Output of a DFT surrogate for possibly hypothetical materials (not simulated directly):

[ML-r2SCAN+rVV10] Ga2Ag2SnGeSe8 in P-3m1, Ga and Se on each other's sites, charge: 0: formation energy of a close antisite pair = 2.42 eV
[ML-r2SCAN] ScSr in contact with a-ZrO2 (remark: a learned potential made the glass): unrelaxed work of adhesion = 3.66 J m⁻²
[ML-r2SCAN+rVV10] amorphous 47.1In2O3–18.2Ga2O3–34.7SnO2 (mol%) (remark: a learned potential made the glass): elastic modulus (E) = 114 GPa
[ML-r2SCAN] TbCu4In in No. 186, (10-13) slab: surface energy γ = 1.57 J m⁻²
[ML-r2SCAN with hybrid band edges] a-Al0.6Ge0.4O1.7/silicon heterojunction (remark: a learned potential made the glass; this method failed a lab check): CBO (Al0.6Ge0.4O1.7 relative to Si) = 0.86 eV
[ML-r2SCAN+rVV10] 1L indium monoselenide supported on ruthenium(10-10): rigid work of separation = 3.72 J m⁻²
[ML-r2SCAN+rVV10 with HSE06 band edges] F-43m YNiSb(110)/Cmc2_1 HfGeTe4(010): valence band step from HfGeTe4 to YNiSb = 0.21 eV
[ML-r2SCAN] crystalline W3MoC4 in contact with a-SiO2 (remark: a learned potential made the glass): unrelaxed work of adhesion = 0.60 J m⁻²
[ML-r2SCAN with HSE06's shift] amorphous Ta35Sb12Se38Te15 (remark: a learned potential made the glass; this method failed a lab check): predicted Tauc band gap = 1.69 eV
[ML-r2SCAN] SnTeP2 in No. 40: static dielectric constant = 31.4
[ML-HSE06] La2MoO6 in No. 142, lanthanum-site vacancy (remark: further charges may be stable): (0/+1) charge transition level above the VBM = 1.46 eV
[ML-r2SCAN with HSE06's shift] amorphous Ge63Mg9Si4Se24 (remark: a learned potential made the glass; this method failed a lab check): predicted Tauc band gap = 0.73 eV
[ML-r2SCAN] Cu4AlSi in No. 63: predicted band gap = 0.00 eV
[ML-r2SCAN] Hf2Ga3 in No. 83, (310) slab: surface energy γ = 1.67 J m⁻²
[ML-PBEsol] Ba3Zn3Ge2B in No. 189: room-temperature resistivity = 110 micro-ohm cm
[an ML model of a learned potential] amorphous As28Se72: mass density (ρ) = 4.21 g cm⁻³
[ML-r2SCAN+rVV10 with HSE06 band edges] monolayer InSe on Tl(0001) (remark: this method failed a lab check): electron injection barrier = 0.04 eV
[ML-r2SCAN+rVV10 with HSE06 band edges] monolayer SnS on AuIn2(111) (remark: this method failed a lab check): electron injection barrier = 0.83 eV
[ML-r2SCAN+rVV10] amorphous As43Si32Zr25 (remark: a learned potential made the glass): formation energy E_f = -0.40 eV atom⁻¹
[ML-r2SCAN] ErHfN2 in No. 194, paired Hf-on-Er and Er-on-Hf antisites, charge: 0: formation energy of a close antisite pair = 0.11 eV
[ML-r2SCAN+rVV10] amorphous 56Nb2O5–16.4B2O3–27.6GeO2 (mol%) (remark: a learned potential made the glass): mass density (ρ) = 3.79 g cm⁻³
[ML-r2SCAN] Al3Bi5C3O18 in No. 62: electronic dielectric permittivity εel (r2SCAN meta-GGA) = 4.50
[ML-r2SCAN] YCo4V2 in No. 139, neutral yttrium-site vacancy, Y-rich: defect formation energy = 2.98 eV
[ML-r2SCAN] Be2I3Cl in Cm: G = 4.63 GPa